ML estimates for materials that may not exist.

ML-DFT (r2SCAN) run on Hf5AlFe6 in Cmmm finished: resistivity times mean free path along best axis = 19.6 ×10⁻¹⁶ Ω m²
ML-DFT (r2SCAN) run on LaPt12 in I4/mmm finished: resistivity times mean free path along best axis = 8.7 ×10⁻¹⁶ Ω m²
ML-DFT (r2SCAN) run on La2Ag6Si in R-3m finished: resistivity times mean free path along best axis = 17.9 ×10⁻¹⁶ Ω m²
ML-DFT (r2SCAN) run on Ba2Zn4Ni15Ag in P-3m1 finished: resistivity times mean free path along best axis = 14.1 ×10⁻¹⁶ Ω m²